Surrogate-model predictions

We ran ML-r2SCAN+rVV10 on a cubic Ir(111)/hexagonal Ti(10-10) stack and found that its work of separation is 6.17 J/m².

We ran ML-r2SCAN+rVV10 on a hexagonal NbN(10-10)/cubic HoTl(110) stack and found that its work of separation is 2.46 J/m².

When a tetragonal NbP(001)/cubic CsAu(110) stack is calculated with ML-r2SCAN+rVV10 (remark: this method failed a lab check: work of separation), the work of separation is 1.41 J/m².

When F-43m CdSe(110) on Fd-3m Ca2Ta2O7(110) is calculated with ML-r2SCAN+rVV10, the work of separation is 0.4 J/m².

We ran ML-r2SCAN+rVV10 on P6/mmm VB2(10-11) on P42/mnm SnO2(100) (remark: this method failed a lab check: work of separation) and found that its work of separation is 2.02 J/m².

We ran ML-r2SCAN+rVV10 on a cubic ZnTe(110)/rhombohedral NaHF₂(11-20) stack and found that its work of separation is 0.35 J/m².

When a fcc Cu(111)/rhombohedral NaNO₃(0001) stack is calculated with ML-r2SCAN+rVV10 (remark: this method failed a lab check: work of separation), the work of separation is 0.37 J/m².

When a CsCl-type HoMg(100)/oP₁₀-CrB₄(101) stack is calculated with ML-r2SCAN+rVV10, the work of separation is 3.74 J/m².